# Learned estimates of DFT results for materials that may not exist (not simulated directly)

Calculations on the Cd₃Mo/a-SiO₂ interface with ML-r2SCAN (remark: a learned potential made the glass; this method failed a lab check) yield an effective work function of 3.81 eV. With ML-r2SCAN, we obtain for FeW on amorphous ZrO2 (remark: a learned potential made the glass; this method failed a lab check) an effective work function of 4.16 eV.